Estimates, from a fitted model

For each compound: ML-estimated work function [electron-volts]; ML-estimated Debye temperature Θ_D [K]; ML-estimated volume per atom [Å^3]; ML-estimated formation enthalpy [eV/atom]
Lu0.4Pr0.6: 3.0, 160, 32, -0.09
Li3OH: 3.7, 830, 8.5, -1.4
FeAgGeS3: 5.2, 250, 21, -0.44
Si2Os: 5.1, 490, 14.0, -0.39
GePt2: 5.1, 240, 16.1, -0.39
Ta3O2: 4.0, 370, 12.9, -1.6
Zn1.43Sn0.57N2: 4.7, 460, 12.5, -0.13
FePdO2 (R-3m, no. 166): 4.8, 430, 11.3, -1.1